Estimated by a model fitted to DFT

P21/c Pd7Se2(10-1) on I4/mmm Na4OI2(001)
functional: ML-estimated r2SCAN+rVV10
remark: this method failed a lab check: work of separation
separation work: 0.55 J/m2

R-3m PtCoO2(01-12)/I-42d MgSiAs2(101)
functional: ML-estimated r2SCAN+rVV10
remark: this method failed a lab check: work of separation
separation work: 1.73 J/m2